Values estimated by a neural network for possibly hypothetical materials (not simulated directly).

When Bi2MoSe4S (C2) is calculated with ML-r²SCAN+rVV10 and r²SCAN, the binding energy of the hole polaron is 13 meV. We ran ML-r²SCAN shifted to the HSE06 gap on FrTlTeF₆ (P4/nmm, tetragonal) and found that its absorption threshold for vertical transitions at α = 10 μm⁻¹ is 5.4 eV. When La4SiTe3 (I4/mmm) is calculated with ML-r²SCAN+rVV10, the D(E_F) with spin-orbit interaction is 0.44 per eV per atom. When Cs₂LiMnICl₅ (P4/mmm, tetragonal) is calculated with ML-r²SCAN+rVV10, the absolute value of the spin polarization at E_F is 95 %. We ran ML-DFT-r2SCAN on Ti₄AuAl₁₁ (I4/mmm, tetragonal) and found that its imaginary part of the dielectric constant due to interband transitions at 1.25 eV is 29. We ran ML-DFT-r2SCAN on Al2Fe2Cu15Au (I4/mmm) and found that its E_coh with spin-orbit coupling is 4.0 eV atom⁻¹. When Ga2SiTe5 (Pnnm) (at 300 K) is calculated with ML-r²SCAN+rVV10, the median v_g of heat-carrying phonons is 1.4 km s⁻¹. We ran ML-DFT-r2SCAN on Ga₂O₂(SeO₃) (P1, triclinic) and found that its total IR intensity is 5336 km/mol.